Ni (001) on top of N-terminated Ta2N (−12−11) by ML-r²SCAN+rVV10 (remark: this method failed a lab check) => work of separation 4.02 J/m²
interface of AlxGa1−xN (x = 0.0625) with In0.0625Al0.6875Ga0.25N, strained to GaN (0001) by ML-HSE06+SOC (remark: this method failed a lab check) => hole barrier from the first layer into the second 0.32 eV